Estimates, from a fitted model

# ML-estimated φ [eV]
TlCr6TaSe12 is 4.89
Sc6Se5Te is 3.46
Yb$_2$Cu$_2$HS$_2$ClN$_2$ is 4.58
W$_{0.03}$Mo$_{0.97}$ is 4.46
Nb$_{3.79}$Ge$_{0.21}$ is 4.24
K$_2$AgNiF$_6$ is 5.84
C$_{0.9024}$N$_{0.0576}$Ti is 4.27
HgH4Nb2IN5 is 5.05